Machine-learning estimates for materials that may not exist (not calculations)

## Na2BeGeCl6 (Pmna)
ML-r2SCAN+rVV10 results
mean electron effective mass: 1.5 electron masses

## Ge(H2PO4)2·4H2O (P-1, no. 2)
ML-r2SCAN+U+rVV10 results
mean electron effective mass: 0.9 electron masses

## CsScF4 (C2/c)
ML-r2SCAN results
mean electron effective mass: 5 electron masses

## KAg5ICl4F (P2_1, no. 4)
ML-r2SCAN+rVV10 results
mean electron effective mass: 0.4 electron masses

## CsPbI2Br (P4/mmm, no. 123)
ML-r2SCAN+rVV10 results
mean electron effective mass: 0.20 electron masses

## BaLaAuO3 (C2/c, no. 15)
ML-r2SCAN results
mean electron effective mass: 0.9 electron masses

## Y12CuAg3O24 (I-42d, no. 122)
ML-r2SCAN results
mean electron effective mass: 4 electron masses

## C6H4F2N2NiO (P2/c, no. 13)
ML-r2SCAN+rVV10 results
mean electron effective mass: 5 electron masses

## PbWFeTiO6 (Imm2, no. 44)
ML-r2SCAN+U results
mean electron effective mass: 1.7 electron masses

## Sr2InGeP (P2_1/m, no. 11)
ML-r2SCAN+rVV10 results
mean electron effective mass: 0.3 electron masses

## Rb2VF4 (P1, no. 1)
ML-r2SCAN+U+rVV10 results
mean electron effective mass: 0.5 electron masses

## WO2I2·H2O (Pmn2_1, no. 31)
ML-r2SCAN+rVV10 results
mean electron effective mass: 1.3 electron masses

## Sr3SnS4 (I4/mmm, no. 139)
ML-r2SCAN+rVV10 results
mean electron effective mass: 0.22 electron masses

## C12H8F2As2O2 (P-1)
ML-r2SCAN+rVV10 results
mean electron effective mass: 4 electron masses

## La7RuBr12 (R-3, no. 148)
ML-r2SCAN+rVV10 results
mean electron effective mass: 4 electron masses

## LuCu3In2O6 (C2/m, no. 12)
ML-r2SCAN+U results
mean electron effective mass: 0.5 electron masses

## C10H8HgBr2N2O2 (C2/c, no. 15)
ML-r2SCAN+rVV10 results
mean electron effective mass: 4 electron masses

## Ba3AuRu2O9 (P3121)
ML-r2SCAN results
mean electron effective mass: 7 electron masses

## Y2H4Se (R-3m, no. 166)
ML-r2SCAN results
mean electron effective mass: 0.7 electron masses

## FrPd2F5 (Ibam, no. 72)
ML-r2SCAN results
mean electron effective mass: 6 electron masses

## Ba4Y2Cd3S10 (Cmc21)
ML-r2SCAN+rVV10 results
mean electron effective mass: 0.5 electron masses

## KSr4Mn2Tl2WCl18 (P-1, no. 2)
ML-r2SCAN+U+rVV10 results
mean electron effective mass: 7 electron masses

## Y3InNi2S8 (P21)
ML-r2SCAN results
mean electron effective mass: 2.6 electron masses

## MgGaSiAs3 (Cc)
ML-r2SCAN+rVV10 results
mean electron effective mass: 0.3 electron masses